ML estimates for possibly hypothetical materials

compound	symmetry	functional	result
HfMn5Ge	P4/mmm	ML-r2SCAN	intensity reflection coefficient at 450 nm 48.3 %
Hf2Au2Zn2InAl	P-4m2	ML-r2SCAN	visible light transmittance of a 10 nm film 23.1 %